Surrogate-model predictions

TiSi<sub>2</sub>(010) (Fddd)/In<sub>4</sub>Sn<sub>3</sub>O<sub>12</sub>(001) stack / estimated r²SCAN+rVV10 (remark: this method failed a lab check: work of separation) / work per unit area to separate the interface into two free surfaces: 2.48 J m⁻²
MnIr(110)/Ag<sub>2</sub>BaGeS<sub>4</sub>(100) stack / estimated r²SCAN+rVV10 (remark: this method failed a lab check: work of separation) / work per unit area to separate the interface into two free surfaces: 1.9 J m⁻²
FePt(001)/Cu<sub>2</sub>HgGeS<sub>4</sub>(110) stack / estimated r²SCAN+rVV10 (remark: this method failed a lab check: work of separation) / work per unit area to separate the interface into two free surfaces: 2.59 J m⁻²
P6/mmm NbB2(0001) on Pn-3m SiC2N4(111) / estimated r²SCAN+rVV10 (remark: this method failed a lab check: work of separation) / work per unit area to separate the interface into two free surfaces: 2.16 J m⁻²
monoclinic MoO<sub>2</sub>(10-1)/CaAg(001) stack / estimated r²SCAN+rVV10 / work per unit area to separate the interface into two free surfaces: 1.81 J m⁻²
CaAg(010)/CaCd<sub>2</sub>Sb<sub>2</sub>(01-11) stack / estimated r²SCAN+rVV10 (remark: this method failed a lab check: work of separation) / work per unit area to separate the interface into two free surfaces: 1.33 J m⁻²
Nb(100)/Gd<sub>2</sub>Ti<sub>2</sub>O<sub>7</sub>(100) stack / estimated r²SCAN+rVV10 (remark: this method failed a lab check: work of separation) / work per unit area to separate the interface into two free surfaces: 1.94 J m⁻²
R-3m PtTe(0001) on P-4m2 InGaAs2(100) [zincblende (110)] / estimated r²SCAN+rVV10 (remark: this method failed a lab check: work of separation) / work per unit area to separate the interface into two free surfaces: 0.41 J m⁻²
Zr<sub>5</sub>Ge<sub>3</sub>(0001)/La<sub>2</sub>O<sub>2</sub>Se(0001) stack / estimated r²SCAN+rVV10 (remark: this method failed a lab check: work of separation) / work per unit area to separate the interface into two free surfaces: 1.73 J m⁻²
Sr<sub>3</sub>SiO(010)/NaF(100) stack / estimated r²SCAN+rVV10 / work per unit area to separate the interface into two free surfaces: 0.5 J m⁻²
TiRu(100)/cubic La(111) stack / estimated r²SCAN+rVV10 / work per unit area to separate the interface into two free surfaces: 3.89 J m⁻²
Co<sub>2</sub>Si(100)/monoclinic MoTe<sub>2</sub>(001) stack / estimated r²SCAN+rVV10 / work per unit area to separate the interface into two free surfaces: 1.72 J m⁻²